- CuPd(110) deposited on Li<sub>3</sub>PO<sub>4</sub>(010): ML-r2SCAN+rVV10 with HSE06 band edges electron barrier height 4.6 eV